Machine-learning estimates for possibly hypothetical materials.

Crystal; Space group; Case; Theory; Remark; Result
I4/mmm Gd2BiO2(001) with a F-43m ZnS(110) overlayer; -; -; ML-r2SCAN+rVV10; this method failed a lab check; work of separation per unit area 1.97 J m⁻²
Cu3Au(111) on In2O3(01−12) (corundum structure); -; -; ML-r2SCAN+rVV10; this method failed a lab check; interface separation energy 1.58 J m⁻²
strontium calcium ruthenium hydride (Sr5CaRu3H18); I-4m2; (112) surface plane; ML-r2SCAN+rVV10; -; ionisation energy 3.77 eV
PrReNi intermetallic; Imma; -; ML-r²SCAN; -; rigidity modulus 46.2 GPa
copper aluminum oxide; P6_3/mmc; -; ML-r²SCAN; without LO-TO splitting; highest-frequency Γ mode without LO–TO splitting 845 cm^-1
Mg4W3TeO16; P2; -; ML-r²SCAN; -; ε∞ (r2SCAN) 4.02
Pb11H18N4O5SZn; P-1; -; ML-r2SCAN+rVV10; -; electron band mass 0.58 m_0
Na2Li14TeSe8S7; Pmc21; -; ML-r2SCAN and r2SCAN+rVV10; -; static k value 9.3